{"formula": "Ta3N5(011) (pseudobrookite structure)/In(101) interface", "xc": "ML-r2SCAN+rVV10", "remark": "this method failed a lab check", "work of separation [J/m²]": 0.8}
{"formula": "In1 O6 Ta1 Zn2", "sg": "R3", "case": "vacancy-mediated O self-diffusion, ion charge: -2, path: the easiest", "xc": "ML-r2SCAN on a learned potential's paths", "migration barrier [eV]": 1.0}